Estimated by a model fitted to DFT

estimated HSE06 run on diamond, Be-on-C substitution next to Ag occupying one C site (remark: shallow levels aren't counted) finished: distance of the 0/-1 level below the conduction band = 2.71 eV
estimated HSE06 run on InGaZnO4 in P2/m, complex of substitutional Zr on the Ga site and Zn at a site normally held by Ga at nearest-neighbour separation, an ordered alloy (remark: shallow levels aren't counted) finished: +1/0 thermodynamic level below the CBM = 2.72 eV
ML-predicted HSE06 run on zinc-blende GaAs, single O atom replacing As in the first coordination shell of the Na interstitial (remark: shallow levels aren't counted) finished: energy of the +2/0 transition below the conduction band bottom = 0.89 eV
surrogate HSE06 run on zinc-blende SiGe, first-neighbour pair formed by substitutional S on the Ge site and Ge substituting for Si, an ordered alloy (remark: shallow levels aren't counted) finished: E_C − ε(+1/0) = 0.57 eV
ML-HSE06 run on 4H-SiC, H interstitial beside Bi on the Si site (remark: shallow levels aren't counted) finished: distance of the +2/0 level below the conduction band = 2.02 eV
ML-predicted HSE06 run on monoclinic ZrO2, Si substituting for Zr paired with the Be_i defect at nearest-neighbour distance (remark: shallow levels aren't counted) finished: E_C − ε(-1/-2) = 0.21 eV
estimated HSE06 run on Hf0.5Zr0.5O2 in hafnia's polar orthorhombic form, with Hf and Zr in alternate (001) planes, single As atom replacing Zr adjacent to the F-on-O substitution (remark: shallow levels aren't counted) finished: ε(0/-2) measured down from the conduction band edge = 1.03 eV
ML-HSE06 run on 2H-AlN, extra Li atom between lattice sites directly beside Ti occupying one Al site (remark: shallow levels aren't counted) finished: transition level below conduction band (+2/+1) = 2.8 eV